monoclinic Sr$_6$CaZn$_{17}$Ga$_3$ [C2/m, monoclinic]
functional: ML-r²SCAN
Poisson's ratio: 0.285

tetragonal Na$_4$ThMo$_4$O$_{16}$ [I4$_1$/a, tetragonal]
functional: ML-r²SCAN
Poisson's ratio: 0.313

orthorhombic Ag$_2$Ir$_2$O$_7$ [Pmma, orthorhombic]
functional: ML-r²SCAN
Poisson's ratio: 0.303

tetragonal FeNi$_4$Zn$_2$Ag [P4/mmm, tetragonal]
functional: ML-r²SCAN
Poisson's ratio: 0.345

Rb3Ag(PO4)2 [P-1]
functional: ML-r²SCAN
Poisson's ratio: 0.292

orthorhombic Hf$_3$AuCo [Cmcm, orthorhombic]
functional: ML-r²SCAN
Poisson's ratio: 0.328

orthorhombic CoPt$_2$Zn [Cmmm, orthorhombic]
functional: ML-r²SCAN
Poisson's ratio: 0.319

Ba4Hf3TiO12 [P-1]
functional: ML-r²SCAN
Poisson's ratio: 0.242

C6H16Br6N4O4Re [P-1]
functional: ML-r2SCAN+rVV10
Poisson's ratio: 0.315

monoclinic Nb$_9$Mo [C2/m, monoclinic]
functional: ML-r²SCAN
Poisson's ratio: 0.438

triclinic Sc$_5$Hf$_2$Zr$_5$ [P$\bar{1}$, triclinic]
functional: ML-r²SCAN
Poisson's ratio: 0.275

orthorhombic Sc$_2$ZrCu$_4$Ge$_4$ [Immm, orthorhombic]
functional: ML-r²SCAN
Poisson's ratio: 0.244